Properties predicted by machine learning for materials that may not exist

R-3m KLuS2(10-11) on F-43m BN(110)
functional: ML-r2SCAN+rVV10 with HSE06 band edges
valence offset (film less substrate): 1.64 eV

CsHgF3 (100) [Pm-3m] on a CdZnTe2 (001) [P-4m2] [zincblende (100)] substrate
functional: ML-r2SCAN+rVV10 with HSE06 band edges
valence offset (film less substrate): -1.81 eV

HfZrO4 (001) [P-1] [baddeleyite (001)] on a CaMoO4 (001) [I41/a] substrate
functional: ML-r2SCAN+rVV10 with HSE06 band edges
valence offset (film less substrate): 0.62 eV

CaB2O4 (101) [Pbcn] on a CdZnTe2 (001) [P-4m2] [zincblende (100)] substrate
functional: ML-r2SCAN+rVV10 with HSE06 band edges
valence offset (film less substrate): -3.83 eV

NaBr (110) [Fm-3m] on a CaZrO3 (010) [Pnma] substrate, coincidence cell 2
functional: ML-r2SCAN+rVV10 with HSE06 band edges
valence offset (film less substrate): 0.41 eV

R-3m RbHoSe2(0001) on P42/mnm SnO2(100)
functional: ML-r2SCAN+rVV10 with HSE06 band edges
remark: 4f levels left out
valence offset (film less substrate): 3.34 eV

NdOBr (001) [P4/nmm] on a Ga (100) [Fd-3m] substrate
functional: ML-r2SCAN+rVV10 with HSE06 band edges
remark: 4f levels left out
valence offset (film less substrate): -3.01 eV

CdSe (10-10) [P63mc] on a BaCu2O2 (001) [I41/amd] substrate
functional: ML-r2SCAN+rVV10 with HSE06 band edges
valence offset (film less substrate): -0.40 eV

As2Se3 (010) [P21/c] on a Ba2CaWO6 (112) [I4/m] substrate
functional: ML-r2SCAN+rVV10 with HSE06 band edges
valence offset (film less substrate): 2.09 eV

Gd3BiO3 (20-1) [C2/m] on a SrCl2 (110) [Fm-3m] substrate
functional: ML-r2SCAN+rVV10 with HSE06 band edges
remark: 4f levels left out
valence offset (film less substrate): 5.58 eV

CsICl2 (01-12) [R-3m] on an AgAlTe2 (110) [I-42d] substrate
functional: ML-r2SCAN+rVV10 with HSE06 band edges
valence offset (film less substrate): -1.49 eV

P42/nmc HfO2(100) on Fddd Ag2SO4(011)
functional: ML-r2SCAN+rVV10 with HSE06 band edges
valence offset (film less substrate): -0.62 eV

MgI2 (0001) [P-3m1] on a KAuO2 (011) [Pmmm] substrate
functional: ML-r2SCAN+rVV10 with HSE06 band edges
valence offset (film less substrate): -0.84 eV

R-3m Ba3Nb2O8(0001) on P63/mmc MoSe2(0001)
functional: ML-r2SCAN+rVV10 with HSE06 band edges
valence offset (film less substrate): -0.55 eV

NaI (100) [Fm-3m] on a MoTe2 (0001) [P63/mmc] substrate
functional: ML-r2SCAN+rVV10 with HSE06 band edges
valence offset (film less substrate): -1.06 eV

Na2O (111) [Fm-3m] on a ZnSe (110) [F-43m] substrate
functional: ML-r2SCAN+rVV10 with HSE06 band edges
valence offset (film less substrate): 1.43 eV

P4/nmm NdOBr(001) on Pa-3 RuSe2(100)
functional: ML-r2SCAN+rVV10 with HSE06 band edges
remark: 4f levels left out
valence offset (film less substrate): -2.13 eV

Pnma ScAlO3(001) on F-43m BP(110)
functional: ML-r2SCAN+rVV10 with HSE06 band edges
valence offset (film less substrate): -3.88 eV

ErNiSb (110) [F-43m] on a SrTa2O6 (101) [Pnma] substrate
functional: ML-r2SCAN+rVV10 with HSE06 band edges
remark: 4f levels left out
valence offset (film less substrate): 4.36 eV

P4/nmm BaZrN2(001) on P63mc GaN(10-10)
functional: ML-r2SCAN+rVV10 with HSE06 band edges
valence offset (film less substrate): 0.56 eV

KMgF3 (100) [Pm-3m] on a Cd2GeAs4 (100) [Pnma] substrate
functional: ML-r2SCAN+rVV10 with HSE06 band edges
valence offset (film less substrate): -4.64 eV

P-3m1 SnS2(0001) on Fm-3m Rb2O(111)
functional: ML-r2SCAN+rVV10 with HSE06 band edges
valence offset (film less substrate): -1.38 eV

C2/c Y2MoO6(100) on Fm-3m NaCl(100)
functional: ML-r2SCAN+rVV10 with HSE06 band edges
valence offset (film less substrate): 1.37 eV

NaI (100) [Fm-3m] on a GaP (100) [F-43m] substrate
functional: ML-r2SCAN+rVV10 with HSE06 band edges
valence offset (film less substrate): -1.50 eV

AgAlO2 (10-10) [P63/mmc] on a SrMg2As2 (10-11) [P-3m1] substrate
functional: ML-r2SCAN+rVV10 with HSE06 band edges
valence offset (film less substrate): -2.36 eV

SrSb2O6 (10-12) [P-31m] on a SnO2 (100) [P42/mnm] substrate, coincidence cell 3
functional: ML-r2SCAN+rVV10 with HSE06 band edges
valence offset (film less substrate): -0.31 eV

Cu2WS4 (001) [I-42m] on an AlAs (110) [F-43m] substrate, coincidence cell 2
functional: ML-r2SCAN+rVV10 with HSE06 band edges
valence offset (film less substrate): -0.99 eV

P63mc ZnO(11-20) on I-4 ZnGa2S4(100)
functional: ML-r2SCAN+rVV10 with HSE06 band edges
valence offset (film less substrate): 1.09 eV

MoSe2 (0001) [P63/mmc] on a Ba3As2O8 (0001) [R-3m] substrate
functional: ML-r2SCAN+rVV10 with HSE06 band edges
valence offset (film less substrate): 0.71 eV

P4/nmm SnO(001) on Pca21 ZrO2(100)
functional: ML-r2SCAN+rVV10 with HSE06 band edges
valence offset (film less substrate): 3.50 eV

MoS2 (0001) [P63/mmc] on a PdF4 (110) [Fdd2] substrate
functional: ML-r2SCAN+rVV10 with HSE06 band edges
valence offset (film less substrate): 1.78 eV

P21/c ZrO2(11-1) on Immm Sr2PdO3(001)
functional: ML-r2SCAN+rVV10 with HSE06 band edges
valence offset (film less substrate): -1.93 eV